These calculated values have been blurred a little, so none is exact

approximate DFT-HSE06 gives Sc on Hf's site next to Ta on Hf's site in monoclinic HfO2 (P21/c) a (0/-) CTL below the CBM of 0.52 eV.
approximate DFT-HSE06 gives a nearest-neighbor Cd_Ga–In_Ga pair in hexagonal GaN an E_bind for Cd_Ga (q = 0) + In_Ga (q = 0) → (Cd_Ga-In_Ga) (q = 0) (isolated defects minus complex) of 0.04 eV.
approximate DFT-HSE06 predicts that a nearest-neighbor N_Si–Fᵢ pair in c-Si has an E_bind for p-type limit, EF = Ev (isolated defects minus complex) of 0.78 eV.
approximate DFT-HSE06 predicts that Y on Al's site next to Zn on Al's site in alpha-Al2O3 (R-3c) has a (2+/+) CTL above the VBM of 0.05 eV.
approximate DFT-HSE06 gives a nearest-neighbor Zr_Y–Oᵢ pair in cubic Y₂O₃ an E_bind for Zr_Y (q = 0) + Oᵢ (q = -2) → (Zr_Y-Oᵢ) (q = -2) (isolated defects minus complex) of -0.14 eV.
approximate DFT-HSE06 predicts that a nearest-neighbor Ga_In–Zn_In pair in bixbyite In₂O₃ has an E_bind for n-type limit, EF = Ec (isolated defects minus complex) of 0.03 eV.
approximate DFT-HSE06 predicts that a nearest-neighbor Al_Si–Si_Hf pair in hafnon (HfSiO₄) (remark: Al_Si–Si_Hf can rearrange into a lower defect) has a (2-/3-) CTL above the VBM of 5.7 eV.
approximate DFT-HSE06 gives Sn on Zn's site next to a vacancy of O in wurtzite ZnO (P63mc) an E_bind for EF = Ev + Eg/2 (isolated defects minus complex) of 0.27 eV.
approximate DFT-HSE06 predicts that a nearest-neighbor La_Hf–Ta_Hf pair in HfZrO₄ (Pc, No. 7) (alloy in an ordered configuration) (remark: some electrons of La_Hf–Ta_Hf(-3) may be the host's own; some electrons of La_Hf–Ta_Hf(-4) may be the host's own) has a (3-/4-) CTL above the VBM of 5.24 eV.
approximate DFT-HSE06 gives a nearest-neighbor V_Sb–Hᵢ pair in zincblende GaSb (remark: v_Sb–H_i can rearrange into a lower defect; v_Sb can rearrange into a lower defect) an E_bind for neutral defects (isolated defects minus complex) of 2.13 eV.
approximate DFT-HSE06 predicts that a nearest-neighbor Ga_Si–V_C pair in 4H-SiC (P6₃mc, No. 186) has an E_bind for EF = Ev + Eg/2 (isolated defects minus complex) of 2.13 eV.
approximate DFT-HSE06 predicts that Mg on Ga's site next to S on O's site in beta-Ga2O3 (C2/m) (remark: S_O(+4) may not be converged; the host may rearrange around S_O(+4)) has an E_bind for Mg_Ga (q = -1) + S_O (q = +4) → (Mg_Ga-S_O) (q = +3) (isolated defects minus complex) of 2.04 eV.